Calculated results with some random noise added

formula; case; method; remark; E_bind ((Ti_Hf–O_i)^{-6} from Ti_Hf^{-2} + O_i^{-2} + 2 e⁻, > 0 is attractive) [eV]
ferroelectric orthorhombic hafnia; defect pair of an oxygen self-interstitial and titanium substituting for hafnium (O_i–Ti_Hf); approximate DFT-HSE06; Ti_Hf–O_i(-6) may not be converged; -0.33